Neural-network predictions (not calculations):

We ran an ML model of an optimally tuned hybrid with spin-orbit coupling on RbHoO2 [R-3m] (remark: 4f levels left out) and found that its predicted band-gap energy is 6.13 eV.
We ran ML-HSE on C₁₀H₁₂N₂O₂S [No. 2] and found that its predicted band-gap energy is 3.93 eV.
When NaGaCoCl₆ [No. 163] is calculated with ML-HSE, the predicted band-gap energy is 4.27 eV.
We ran ML-HSE on LaRhSbO6 [P312] and found that its predicted band-gap energy is 1.78 eV.
We ran ML-HSE on FrCo₂PdBr₈ [No. 194] and found that its predicted band-gap energy is 0.04 eV.
We ran ML-HSE on KNa₁₁Ru₆F₃₆ [No. 1] and found that its predicted band-gap energy is 2.07 eV.
We ran ML-HSE on La6RuTe5 [C2/m] and found that its predicted band-gap energy is 0.00 eV.
We ran an ML model of an optimally tuned hybrid with spin-orbit coupling on LiPaCu₆Ge₂WS₁₂ [No. 2] and found that its predicted band-gap energy is 1.55 eV.
We ran ML-HSE on Ta5SbO15 [P4/n] and found that its predicted band-gap energy is 4.35 eV.
When BaNaIrSe2S [Cmcm] is calculated with ML-HSE, the predicted band-gap energy is 1.44 eV.
We ran ML-HSE on NaK₂TeCl₆ [No. 11] and found that its predicted band-gap energy is 1.49 eV.
When CuH₂SeBr₂ [No. 30] is calculated with ML-HSE, the predicted band-gap energy is 1.88 eV.
We ran ML-GW (G₀W₀@r²SCAN) on LuO3 [Pna21] and found that its predicted band-gap energy is 5.42 eV.
We ran ML-HSE on Sr₁₂In₄Si₅PbS₃₀ [No. 63] and found that its predicted band-gap energy is 1.87 eV.
We ran ML-HSE on Na₂CsH₆ [No. 147] and found that its predicted band-gap energy is 2.77 eV.
We ran ML-HSE on As₂Te [No. 63] and found that its predicted band-gap energy is 0.00 eV.